a-Hf$_{0.9}$P$_{0.1}$O$_{2.05}$ gate dielectric on SiGe
functional: ML-r2SCAN with hybrid band edges
remark: a learned potential made the glass; this method failed a lab check
electron barrier: 2.21 eV

a-Si$_{0.9}$Y$_{0.1}$O$_{1.95}$ gate dielectric on 1L WS$_2$
functional: ML-r2SCAN with hybrid band edges
remark: a learned potential made the glass; this method failed a lab check
electron barrier: 2.62 eV

a-Si$_{0.9}$Al$_{0.1}$O$_{1.95}$ gate dielectric on GaAs
functional: ML-r2SCAN with hybrid band edges
remark: a learned potential made the glass; this method failed a lab check
electron barrier: 3.86 eV

a-Si$_{0.7}$La$_{0.3}$O$_{1.85}$ gate dielectric on Si
functional: ML-r2SCAN with hybrid band edges
remark: a learned potential made the glass; this method failed a lab check
electron barrier: 2.53 eV

a-Hf$_{0.7}$Si$_{0.3}$O$_{1.71}$N$_{0.19}$ gate dielectric on GaN
functional: ML-r2SCAN with hybrid band edges
remark: a learned potential made the glass; this method failed a lab check
electron barrier: 2.22 eV

amorphous Pr0.8Y0.2O1.5 on 4H-SiC
functional: ML-r2SCAN with hybrid band edges
remark: a learned potential made the glass; this method failed a lab check; 4f levels left out
electron barrier: -0.21 eV

a-Nb$_{0.9}$Mg$_{0.1}$O$_{1.43}$N$_{0.61}$ gate dielectric on InP
functional: ML-r2SCAN with hybrid band edges
remark: a learned potential made the glass; this method failed a lab check
electron barrier: 0.88 eV

a-Zr$_{0.9}$Nb$_{0.1}$O$_{2.05}$ gate dielectric on GaN
functional: ML-r2SCAN with hybrid band edges
remark: a learned potential made the glass; this method failed a lab check
electron barrier: 1.13 eV

amorphous InPrO3 on Si
functional: ML-r2SCAN with hybrid band edges
remark: a learned potential made the glass; this method failed a lab check; 4f levels left out
electron barrier: 0.04 eV

a-Mg$_{0.5}$P$_{0.5}$O$_{1.5}$N$_{0.17}$ gate dielectric on InGaAs$_2$
functional: ML-r2SCAN with hybrid band edges
remark: a learned potential made the glass; this method failed a lab check
electron barrier: 4.22 eV

a-La$_{0.6}$Si$_{0.4}$O$_{1.46}$N$_{0.16}$ gate dielectric on 4H-SiC
functional: ML-r2SCAN with hybrid band edges
remark: a learned potential made the glass; this method failed a lab check
electron barrier: 1.36 eV

amorphous Al0.7Nb0.3O1.8 on GaN
functional: ML-r2SCAN with hybrid band edges
remark: a learned potential made the glass; this method failed a lab check
electron barrier: 1.68 eV

amorphous Ta0.7Sm0.3O2.2 on GaN
functional: ML-r2SCAN with hybrid band edges
remark: a learned potential made the glass; this method failed a lab check; 4f levels left out
electron barrier: 1.53 eV

a-Ti$_{0.8}$B$_{0.2}$O$_{1.63}$N$_{0.18}$ gate dielectric on GaN
functional: ML-r2SCAN with hybrid band edges
remark: a learned potential made the glass; this method failed a lab check
electron barrier: 0.66 eV

a-Hf$_2$Sc$_2$O$_7$ gate dielectric on Si
functional: ML-r2SCAN with hybrid band edges
remark: a learned potential made the glass; this method failed a lab check
electron barrier: 1.52 eV

a-BO$_{0.33}$P$_{0.78}$ gate dielectric on 4H-SiC
functional: ML-r2SCAN with hybrid band edges
remark: a learned potential made the glass; this method failed a lab check
electron barrier: 0.81 eV

amorphous Tb0.8Si0.2O1.6 on InSb
functional: ML-r2SCAN with hybrid band edges
remark: a learned potential made the glass; this method failed a lab check; 4f levels left out
electron barrier: 3.36 eV

amorphous Sb0.9La0.1O2.4 on Ge
functional: ML-r2SCAN with hybrid band edges
remark: a learned potential made the glass; this method failed a lab check
electron barrier: 0.04 eV

a-Si$_{0.9}$Dy$_{0.1}$O$_{1.95}$ gate dielectric on 1L WS$_2$
functional: ML-r2SCAN with hybrid band edges
remark: a learned potential made the glass; this method failed a lab check; 4f levels left out
electron barrier: 2.56 eV

a-Ti$_{0.9}$Hf$_{0.1}$O$_2$ gate dielectric on Ge
functional: ML-r2SCAN with hybrid band edges
remark: a learned potential made the glass; this method failed a lab check
electron barrier: 1.16 eV

a-NbO$_{1.82}$N$_{0.45}$ gate dielectric on 1L MoSe$_2$
functional: ML-r2SCAN with hybrid band edges
remark: a learned potential made the glass; this method failed a lab check
electron barrier: -0.28 eV

a-GaYO$_3$ gate dielectric on GaN
functional: ML-r2SCAN with hybrid band edges
remark: a learned potential made the glass; this method failed a lab check
electron barrier: 0.98 eV

a-Al$_{0.7}$La$_{0.3}$O$_{0.91}$N$_{0.39}$ gate dielectric on 1L WSe$_2$
functional: ML-r2SCAN with hybrid band edges
remark: a learned potential made the glass; this method failed a lab check
electron barrier: 2.01 eV

a-Ti$_{0.6}$Lu$_{0.4}$O$_{1.8}$ gate dielectric on GaN
functional: ML-r2SCAN with hybrid band edges
remark: a learned potential made the glass; this method failed a lab check
electron barrier: 0.90 eV

a-Si$_{0.6}$Sn$_{0.4}$O$_2$ gate dielectric on 4H-SiC
functional: ML-r2SCAN with hybrid band edges
remark: a learned potential made the glass; this method failed a lab check
electron barrier: -0.07 eV

a-Ta$_{0.7}$P$_{0.3}$O$_{2.5}$ gate dielectric on 4H-SiC
functional: ML-r2SCAN with hybrid band edges
remark: a learned potential made the glass; this method failed a lab check
electron barrier: 0.94 eV

a-Mg$_{0.6}$Sr$_{0.4}$O gate dielectric on 4H-SiC
functional: ML-r2SCAN with hybrid band edges
remark: a learned potential made the glass; this method failed a lab check
electron barrier: -0.21 eV

a-Si$_{0.6}$Sm$_{0.4}$O$_{1.8}$ gate dielectric on 1L MoS$_2$
functional: ML-r2SCAN with hybrid band edges
remark: a learned potential made the glass; this method failed a lab check; 4f levels left out
electron barrier: 2.94 eV

amorphous Mg0.6Al0.4O1.2 on InGaAs2
functional: ML-r2SCAN with hybrid band edges
remark: a learned potential made the glass; this method failed a lab check
electron barrier: 2.60 eV

a-Al$_{0.6}$Si$_{0.4}$N$_{1.13}$ gate dielectric on 1L MoS$_2$
functional: ML-r2SCAN with hybrid band edges
remark: a learned potential made the glass; this method failed a lab check
electron barrier: 1.55 eV

amorphous La0.9Ta0.1O1.6 on GaN
functional: ML-r2SCAN with hybrid band edges
remark: a learned potential made the glass; this method failed a lab check
electron barrier: 1.82 eV

a-Sc$_{0.6}$Si$_{0.4}$O$_{1.7}$ gate dielectric on Ge
functional: ML-r2SCAN with hybrid band edges
remark: a learned potential made the glass; this method failed a lab check
electron barrier: 3.31 eV